According to ML-r2SCAN+rVV10 with HSE06 band edges, interstitial P in Ga4Sb3P [I-42m] (in the growth that favours it most) (remark: further charges may be stable) has a defect formation enthalpy with the Fermi energy at midgap of 2.86 eV.
According to ML-r2SCAN with HSE06 band edges, the point defect Cu_Ta in tetragonal TaNb4Cu15WS22 [P-4] (in the growth that favours it most) (remark: further charges may be stable) has a defect formation enthalpy with the Fermi energy at midgap of 1.06 eV.
At the ML model of the study of a defect (r2SCAN, against HSE06's band edges) level, interstitial C in HfTi2SiO8 [P63] (remark: further charges may be stable) shows an E_f(defect) at EF = (EV + EC)/2 for the most favorable chemical potentials of 1.06 eV.
According to ML-r2SCAN with HSE06 band edges, the point defect Si_V in monoclinic CaV2O6 [C2/m] (in the growth that favours it most) (remark: further charges may be stable) has a defect formation enthalpy with the Fermi energy at midgap of 2.31 eV.
According to ML-r2SCAN with HSE06 band edges, interstitial O in ZnO [R3m] (in the growth that favours it most) (remark: further charges may be stable) has a defect formation enthalpy with the Fermi energy at midgap of 2.99 eV.
According to an ML model of the study of a defect (r2SCAN, against HSE06's band edges, with one trapped carrier's self-interaction removed), Ge on V's site in BiVO4 [I41/a] (remark: further charges may be stable) has an E_f(defect) at EF = (EV + EC)/2 for the most favorable chemical potentials of 0.35 eV.
According to an ML model of the study of a defect (r2SCAN+rVV10, against HSE06's band edges), C on O's site in Au2(SeO3)2(SeO4) [Cmc21] (remark: further charges may be stable) has an E_f(defect) at EF = (EV + EC)/2 for the most favorable chemical potentials of 4.76 eV.
According to ML-r2SCAN with HSE06 band edges, Fe on Ca's site in Ca2SiO4 [I4/mmm] (in the growth that favours it most) (remark: further charges may be stable) has a defect formation enthalpy with the Fermi energy at midgap of 1.91 eV.
At the ML-r2SCAN+rVV10 with HSE06 band edges level, the point defect N_Se in monoclinic ordered GeTe0.5Se0.5 [Pm] (in the growth that favours it most) (remark: further charges may be stable) shows a defect formation enthalpy with the Fermi energy at midgap of 1.77 eV.
According to ML-r2SCAN+rVV10 with HSE06 band edges, the point defect V_S in tetragonal AgCd2InS4 [I-42m] (in the growth that favours it most) (remark: further charges may be stable) has a defect formation enthalpy with the Fermi energy at midgap of 2.09 eV.
According to ML-r2SCAN with HSE06 band edges, the point defect Ta_Ge in orthoenstatite-type MgGeO3 (in the growth that favours it most) (remark: further charges may be stable) has a defect formation enthalpy with the Fermi energy at midgap of 0.37 eV.
According to ML-r2SCAN with HSE06 band edges, the point defect Zr_Y in monoclinic BaY4Ge5O17 [P21/m] (in the growth that favours it most) (remark: further charges may be stable) has a defect formation enthalpy with the Fermi energy at midgap of -0.25 eV.
According to ML-r2SCAN with HSE06 band edges, Li vacancy in Li6Lu(AlO3)3 [P21/c] (in the growth that favours it most) (remark: further charges may be stable) has a defect formation enthalpy with the Fermi energy at midgap of 0.34 eV.
At the ML-r2SCAN+rVV10 with HSE06 band edges level, the point defect Ge_Se in tetragonal Hg4BeSe5 [I-4] (in the growth that favours it most) (remark: further charges may be stable) shows a defect formation enthalpy with the Fermi energy at midgap of 1.28 eV.
At the ML-r2SCAN with HSE06 band edges level, the point defect V_Sn in triclinic Mg14InSn3Bi4 [P1] (in the growth that favours it most) (remark: further charges may be stable) shows a defect formation enthalpy with the Fermi energy at midgap of 1.40 eV.
At the ML-r2SCAN with HSE06 band edges level, the point defect V_F in orthorhombic Na3OF [Pnma] (in the growth that favours it most) (remark: further charges may be stable) shows a defect formation enthalpy with the Fermi energy at midgap of 0.04 eV.